Calculated results with some random noise added

HfO2 (Pca21), nearest-neighbour configuration of a vacant Hf site and Ti at a site normally held by Hf; approximate HSE06 (remark: Ti_Hf–v_Hf(-5) may not be converged; Ti_Hf–v_Hf(-6) may not be converged; Ti_Hf–v_Hf can rearrange into a lower defect); -5/-6 thermodynamic level below the CBM 0.6 eV
bixbyite Y2O3, complex of substitutional Al on the Y sublattice and a Zr_Y substitution; approximate HSE06; transition level below conduction band (+1/0) 0.07 eV
germanium, one S atom in place of a host Ge atom next to Si occupying one Ge site; approximate HSE06; +1/0 transition level relative to the CBM (downward) 0.28 eV
ZrSiO4 (I41/amd), Zr vacancy; approximate HSE06 (remark: the host may rearrange around v_Zr(0)); charge transition level (0/-2) below the conduction band minimum 4.82 eV